Machine-learning estimates, not calculations

Formula; Space group; Case; Method; Remark; Result
α-quartz SiO2; P3221; Cu interstitial directly beside one O atom in an interstitial position; ML-estimated HSE06; shallow levels aren't counted; depth of the 0/-1 level below the CBM 3.84 eV
ferroelectric orthorhombic HfO2; -; complex of Sn in place of one Hf atom and a Cr_i interstitial; estimated HSE06; shallow levels aren't counted; -2/-3 transition level relative to the CBM (downward) 0.77 eV
wurtzite AlN; -; complex of Mg substituting for Al and substitutional Mn on the Al sublattice; surrogate HSE06; shallow levels aren't counted; transition level below conduction band (-1/-2) 2.58 eV
hexagonal BN; -; Y on the B sublattice adjacent to the Lu_B substitutional defect; ML-HSE06; shallow levels aren't counted; CBM-referenced depth of ε(+1/0) 4.09 eV
hafnon, HfSiO4; -; Sc_Si substitutional defect next to the N-on-O substitution; ML-predicted HSE06; shallow levels aren't counted; depth of the 0/-1 level below the CBM 4.85 eV
β-Ga2O3; -; Zn replacing a Ga atom next to an extra, interstitial O atom; ML-predicted HSE06; shallow levels aren't counted; -1/-3 transition level relative to the CBM (downward) 0.48 eV
wurtzite GaN; -; fluorine at a nitrogen site paired with titanium in place of one gallium atom; estimated HSE06; shallow levels aren't counted; +3/+2 level below the conduction band minimum 1.74 eV
monoclinic ZrO2; -; complex of yttrium substituting for zirconium and interstitial oxygen; ML-HSE06; shallow levels aren't counted; +1/-1 transition level relative to the CBM (downward) 3.97 eV